formula  space group  system  theory  remark  result
KMnSn3O8  Cm  -  ML-r²SCAN+U  -  shear modulus 47.6 GPa
ScIn2Se4  R-3m  -  ML-r²SCAN+rVV10  -  formation energy -1.02 eV/atom
Os₅Si₂B(100) surface  No. 140  -  ML-r2SCAN  -  work function 4.85 eV
Ba₂OSe(210) surface  No. 62  -  ML-r2SCAN  -  surface energy 0.44 J/m2
β-Al1.25In0.5Ga0.25O3/β-Ga2O3 on β-Al0.25Ga1.75O3(010)  -  -  an ML model of a dielectric-dependent hybrid + SOC  this method failed a lab check  hole barrier from the first layer into the second -0.12 eV
Ba₂CaSi₄Ga₂O₁₄  No. 121  for T = 300 K  ML-r2SCAN  -  isotopically pure lattice thermal conductivity 1.83 W/(m K)
LiAg2SbS2O2  I-4  -  ML-r²SCAN+rVV10  -  hole mass 1.34 m_e
Ho2Ni3B6  Cmmm  Ho and Ni on each other's sites, charge: 0  ML-r2SCAN  -  energy to exchange two nearby atoms 5.09 eV
K₂RbCl₃O₁₂  No. 63  -  ML-r2SCAN  -  electron effective mass 0.63 m_e
BaInSnPtRh  C2  -  ML-PBEsol + SOC  -  resistivity at 300 K 38.2 μΩ cm
amorphous Al35In34Mg21Sn10 oxide  -  -  ML-r2SCAN  a learned potential made the glass  static dielectric constant 12.1
Cu₂FeRh₃O₇  No. 160  -  ML-r2SCAN  -  electron effective mass 8.9 m_e
TcClF₃  No. 44  -  ML-r²SCAN+rVV10  -  hole mass 7.4 m_e
Sr3GdO  Amm2  (111) surface  ML-r2SCAN  -  work function 2.82 eV
RaSiO₃  No. 59  -  ML-HSE06  -  predicted band gap 5.83 eV
CsCl₃(100) surface  No. 62  -  ML-r²SCAN+rVV10  -  surface energy 0.20 J/m2
antimony  No. 166  dilute limit of Mn doping  ML-r²SCAN+rVV10  -  heat of solution from its element 0.63 eV
TaRh3 on InGaP2(001)  -  -  ML-r²SCAN with HSE06 band edges  this method failed a lab check  electron barrier 0.80 eV
Li₃Co₃Ti₆O₁₆  No. 4  -  ML-HSE06  -  predicted band gap 2.15 eV
MnRuIrGa  No. 216  -  ML-r2SCAN  -  bulk modulus 234 GPa
melt-quenched amorphous SiLaON (32.3 at.% Si, 6.2 at.% La, 36.9 at.% O and 24.6 at.% N)  -  -  ML-r2SCAN  a learned potential made the glass  formation energy -2.23 eV/atom
Al2Si  Pmma  -  ML-r2SCAN  -  mean linear thermal expansion at 300 K 16.4 ppm/K
a-Fe-B-Hf-Co (31 at.% B, 17 at.% Hf and 10 at.% Co, balance Fe)  -  -  ML-r2SCAN  a learned potential made the glass  formation energy -0.14 eV/atom
melt-quenched amorphous lanthanum niobium titanium oxide (Nb/(La+Nb+Ti) = 0.34, Ti/(La+Nb+Ti) = 0.15)  -  -  ML-r²SCAN+rVV10  a learned potential made the glass  density 5.48 g/cm³
C54-type TiSi₂(111)/Pd(111) interface  -  -  ML-r²SCAN+rVV10  this method failed a lab check  work of separation 4.12 J/m²
Ag15TbSb12Br4  C2221  -  ML-r²SCAN+rVV10  -  formation energy -0.17 eV/atom
Y₂Sc₂Al₆FeSi₅  No. 156  -  ML-r2SCAN  -  plasma frequency 2.11 eV
La₂SiO₅(1̄01)/CuAu(101) interface  -  -  ML-r²SCAN+rVV10 with HSE06 band edges  -  electron barrier 3.18 eV
MgZnS2  P-4m2  Mg migration by the interstitial mechanism, charge: 2, path: the easiest  ML-r²SCAN+rVV10 on a learned potential's paths  -  migration barrier 0.81 eV
La₂₄InB₇P₂₀  No. 189  -  ML-r2SCAN  -  bulk modulus 77 GPa
Ti2MnB4O10  C2/c  at 300 K  ML-r²SCAN+U  -  isotopically pure lattice thermal conductivity 11.9 W/(m K)
Ta₂Ni/InGaAs₂(001) metal-semiconductor junction  -  -  ML-r²SCAN with HSE06 band edges  this method failed a lab check  electron barrier 0.02 eV